Output of a DFT surrogate:

When CaLiGa2Al in I-4m2 is calculated with ML-DFT (r2SCAN), the bulk modulus B0 is 54 GPa. We ran ML-DFT (r2SCAN) on zinc gallium telluride (ZnGa2Te4) in I-4 (remark: without LO-TO splitting) and found that its maximum zone-center phonon frequency (no LO-TO splitting) is 215 cm⁻¹. When PrZn in P63/mmc is calculated with ML-DFT (r2SCAN), the ρ(300 K) is 101 μΩ·cm. We ran ML-DFT (r2SCAN) on Ni2Ir(22-3) in Cm and found that its surface formation energy is 2.31 J/m². When In(101) in contact with andalusite-structured Al2SiO5(101) is calculated with ML-r²SCAN+rVV10 with HSE06 band edges, the Schottky barrier Φn is 2.44 eV. We ran ML-r²SCAN+rVV10 on bilayer AgTi2O4(OH) (remark: this method failed a lab check) and found that its ideal work of separation is 0.544 J/m². When ZrNi2Si2/CdZnTe2(110) is calculated with ML-DFT (r2SCAN), the interfacial energy is 1.16 J/m². When the (11-20) surface of Gd2MnAl11Cu9Rh in R3 is calculated with ML-DFT (r2SCAN), the surface formation energy is 1.60 J/m². We ran ML-r²SCAN+rVV10 with HSE06 band edges on I4/m Zr5Te4(100) on Cmc21 Al4CO4(110) (remark: this method failed a lab check) and found that its Schottky barrier Φn is 1.85 eV. We ran ML-r²SCAN+rVV10 with HSE06 band edges on Zn(0001) in contact with thortveitite-structured Sc2Si2O7(111) and found that its Schottky barrier Φn is 2.00 eV. We ran ML-DFT (r2SCAN) on Pb solute in Ti at 800 K and found that its ΔG_seg at grain boundaries is -0.34 eV. When glassy Si24.5Ti12.6O40.3N22.6 is calculated with ML-DFT (r2SCAN) (remark: a learned potential made the glass), the energy of formation per atom is -2.20 eV/atom.